- Cmcm TlI(010) on I4/mmm MoSi2(110), fit 2: ML-r2SCAN+rVV10 (remark: this method failed a lab check) work of separation 0.68 J/m²
- Co (110) [Fm-3m]/SrZrO3 (110) [Pm-3m]: ML-r2SCAN+rVV10 (remark: this method failed a lab check) work of separation 1.79 J/m²
- Pm-3m LaAlO3(110) on P4/nmm WO3(001): ML-r2SCAN+rVV10 (remark: this method failed a lab check) work of separation 1.05 J/m²
- LaMg3 (111) [Fm-3m]/LiH (100) [Fm-3m]: ML-r2SCAN+rVV10 (remark: this method failed a lab check) work of separation 0.71 J/m²
- BiTaO4 (010) [Pnna]/ZnAl2O4 (110) [Fd-3m], lattice match 2: ML-r2SCAN+rVV10 (remark: this method failed a lab check) work of separation 1.12 J/m²
- IrGe4 (10-11) [P3121]/GaP (100) [F-43m]: ML-r2SCAN+rVV10 (remark: this method failed a lab check) work of separation 1.73 J/m²
- NaCl (100) [Fm-3m]/SiC2N4 (111) [Pn-3m]: ML-r2SCAN+rVV10 (remark: this method failed a lab check) work of separation 0.51 J/m²
- Re (10-10) [P63/mmc]/SnO2 (110) [P42/mnm]: ML-r2SCAN+rVV10 (remark: this method failed a lab check) work of separation 2.30 J/m²
- GeO2 (110) [P42/mnm]/RbErO2 (0001) [R-3m]: ML-r2SCAN+rVV10 (remark: this method failed a lab check) work of separation 0.56 J/m²
- RbBr (100) [Fm-3m]/GaS (0001) [P63/mmc]: ML-r2SCAN+rVV10 (remark: this method failed a lab check) work of separation 0.18 J/m²
- Fd-3m TiW(100) [bcc (100)] on Cmcm Nb2B3(010): ML-r2SCAN+rVV10 (remark: this method failed a lab check) work of separation 5.23 J/m²
- HfO2 (110) [Fm-3m]/Cs (110) [Im-3m]: ML-r2SCAN+rVV10 (remark: this method failed a lab check) work of separation 0.66 J/m²
- Im-3m Nb(110) on R-3m BaTiF6(01-12): ML-r2SCAN+rVV10 (remark: this method failed a lab check) work of separation 0.90 J/m²
- TiRu (111) [Pm-3m]/NaN (0001) [P-6m2]: ML-r2SCAN+rVV10 (remark: this method failed a lab check) work of separation 2.30 J/m²
- HfO2 (110) [Fm-3m]/NbBO4 (100) [I41/amd]: ML-r2SCAN+rVV10 (remark: this method failed a lab check) work of separation 1.40 J/m²
- Fe2B (001) [I4/mcm]/Fe (100) [Im-3m]: ML-r2SCAN+rVV10 (remark: this method failed a lab check) work of separation 5.20 J/m²
- SnS (100) [Pnma]/BeO (0001)A [P63mc]: ML-r2SCAN+rVV10 (remark: this method failed a lab check) work of separation 0.74 J/m²
- K2O (111) [Fm-3m]/MoO3 (100) [Pnma]: ML-r2SCAN+rVV10 (remark: this method failed a lab check) work of separation 0.86 J/m²
- Fm-3m TiN(100) on F-43m InSb(110): ML-r2SCAN+rVV10 (remark: this method failed a lab check) work of separation 0.70 J/m²
- ZrMo2 (111) [Fd-3m]/Bi2Te3 (0001) [R-3m]: ML-r2SCAN+rVV10 (remark: this method failed a lab check) work of separation 2.57 J/m²
- IrF3 (01-12) [R-3c]/ZnGa2O4 (111) [Fd-3m]: ML-r2SCAN+rVV10 (remark: this method failed a lab check) work of separation 1.93 J/m²
- Fm-3m LiBr(100) on Fm-3m MnO(100): ML-r2SCAN+rVV10 (remark: this method failed a lab check) work of separation 0.54 J/m²
- As2O5 (100) [P212121]/Na2Se (110) [Fm-3m]: ML-r2SCAN+rVV10 (remark: this method failed a lab check) work of separation 1.21 J/m²
- BeS (110) [F-43m]/Si (110) [Fd-3m], lattice match 2: ML-r2SCAN+rVV10 (remark: this method failed a lab check) work of separation 1.00 J/m²